Machine-learning estimates, not calculations

Within ML-predicted HSE06, the Cu_Sn-Mo_Sn complex in rutile SnO2 (P42/mnm) (remark: shallow levels aren't counted) is found to have a transition level above valence band (+2/+1) of 0.11 eV.